Surrogate-model predictions for known or invented materials (not simulated directly).

Compound	Symmetry	System	Method	Result
Zr2CoNi2	C2/m	(20-1) surface plane	ML-RPBE	adsorption energy of H by RPBE -0.7 eV
MnH4	Pnnm	(100) surface	ML-RPBE	adsorption energy of N by RPBE 1.3 eV
NiPtHf2	Fm-3m	(110) surface	ML-BEEF-vdW, on RPBE's structures	adsorption energy of H by BEEF-vdW -0.6 eV
TiVRe2	Fm-3m	(110) surface	ML-RPBE	adsorption energy of H by RPBE -0.9 eV
TmAu3	I4/mmm	(112) surface	ML-RPBE	adsorption energy of O by RPBE 0.3 eV
Pd5BiSb	P4/mmm	(112) surface	an ML model of the study of adsorption in HSE06 (starting from r2SCAN's structures)	adsorption energy of H by HSE06 -0.5 eV
ordered Pt2Sn0.5Si0.5	R-3m	(10-14) surface plane	ML-r²SCAN	adsorption energy of NH3 by r2SCAN -1.0 eV
Nb3Te2S2	P-3m1	(0001) surface plane	an ML model of the study of adsorption in HSE06+D4 (starting from r2SCAN+rVV10's structures)	adsorption energy of H by HSE06+D4 0.3 eV
Zn16Co15Au24	P1	(101) surface	ML-RPBE	adsorption energy of H by RPBE -0.1 eV
Fe5Li4	I4/mmm	(110) surface plane	ML-RPBE	adsorption energy of O by RPBE -1.8 eV
V2Au3Ru2	P-1	(111) surface plane	ML-r²SCAN	adsorption energy of COOH by r2SCAN -1.6 eV
Zr5FeSb3	P63/mcm	(10-10) surface plane	an ML model of the study of adsorption in HSE06 (starting from r2SCAN's structures)	adsorption energy of N by HSE06 -1.9 eV
Sr2Ni	P-3m1	(0001) surface plane	ML-r²SCAN	adsorption energy of O by r2SCAN -2.3 eV
K3NbO4	P2/c	(021) surface	an ML model of the study of adsorption in HSE06+D4 (starting from r2SCAN's structures)	adsorption energy of OH by HSE06+D4 1.2 eV
ZnPd5Se	P4/mmm	(102) surface plane	ML-RPBE	adsorption energy of H by RPBE -0.5 eV
GaHf6N4	Cmcm	(001) surface plane	ML-RPBE	adsorption energy of H by RPBE -1.2 eV